{"compound": "Ni3O4", "space_group": "Pbam", "method": "ML-r2SCAN meta-GGA", "low-frequency dielectric constant": 12}
{"compound": "Cu4W3MoO16", "space_group": "P1", "method": "ML-r2SCAN+U+rVV10 and HSE06", "low-frequency dielectric constant": 13}
{"compound": "SrSnAu2SeS3", "space_group": "P1", "method": "ML-r2SCAN and r2SCAN+rVV10", "low-frequency dielectric constant": 13}
{"compound": "ZrO4S", "space_group": "Pnma", "method": "ML-r2SCAN+D4", "low-frequency dielectric constant": 12}
{"compound": "Cu2HgO2", "space_group": "P41212", "method": "ML-HSEsol", "low-frequency dielectric constant": 9}
{"compound": "BaYAgSe3", "space_group": "Pnma", "method": "ML-r2SCAN and r2SCAN+rVV10", "low-frequency dielectric constant": 14}
{"compound": "CdK6Te4", "space_group": "P6_3mc", "method": "ML-r2SCAN and r2SCAN+rVV10", "low-frequency dielectric constant": 7}
{"compound": "MnAl2TeS3", "space_group": "P1", "method": "ML-r2SCAN and HSE06", "low-frequency dielectric constant": 8}
{"compound": "Pt4ZrHf2Sb4", "space_group": "I-42m", "method": "ML-r2SCAN meta-GGA", "low-frequency dielectric constant": 18}
{"compound": "NbK3O4", "space_group": "P2/c", "method": "ML-r2SCANh", "low-frequency dielectric constant": 12}
{"compound": "AgScTeO6", "space_group": "P-31c", "method": "ML-r2SCAN and HSE06", "low-frequency dielectric constant": 16}
{"compound": "V2Mn2Ca3Ba3O12", "space_group": "C2/c", "method": "ML-r2SCAN and HSE06", "low-frequency dielectric constant": 18}
{"compound": "Pb3Fe2Se6O18", "space_group": "R-3c", "method": "ML-r2SCAN+U and HSE06", "low-frequency dielectric constant": 17}
{"compound": "HgSnB2O6", "space_group": "R-3m", "method": "ML-r2SCAN meta-GGA", "low-frequency dielectric constant": 10}
{"compound": "ordered Mo0.5W0.5O3", "space_group": "R-3", "method": "ML-r2SCAN meta-GGA", "low-frequency dielectric constant": 160}
{"compound": "FrBiC2O6", "space_group": "C2/c", "method": "ML-r2SCAN meta-GGA", "low-frequency dielectric constant": 12}